ML-r2SCAN+rVV10 shifted to the HSE06 gap gives KInI4 (space group P21/c) a threshold energy for direct absorption of 1 per micrometer of 3.37 eV.
ML-r2SCAN+rVV10 shifted to the HSE06 gap predicts that CaPbCl₄ (space group P2/m, monoclinic) has a threshold energy for direct absorption of 1 per micrometer of 4.98 eV.
ML-r2SCAN shifted to the HSE06 gap gives Ba₂Na₃LuNpS₇ (space group Ibam, orthorhombic) a threshold energy for direct absorption of 1 per micrometer of 2.86 eV.
ML-r2SCAN+U shifted to the HSE06 gap gives CaSrMg2O5 (space group P4/mmm) a threshold energy for direct absorption of 1 per micrometer of 3.74 eV.
ML-r2SCAN+rVV10 shifted to the HSE06 gap predicts that C6H8N2S4 (space group P21/c) has a threshold energy for direct absorption of 1 per micrometer of 3.72 eV.
ML-r2SCAN+rVV10 shifted to the HSE06 gap predicts that Li₃AuI₄ (space group I4̄2m, tetragonal) has a threshold energy for direct absorption of 1 per micrometer of 3.58 eV.
ML-r2SCAN shifted to the HSE06 gap predicts that SrCaMnSe3 (space group Pnma) has a threshold energy for direct absorption of 1 per micrometer of 3.12 eV.
ML-r2SCAN+U shifted to the HSE06 gap gives Rb₃MgO₃ (space group P2₁/c, monoclinic) a threshold energy for direct absorption of 1 per micrometer of 2.79 eV.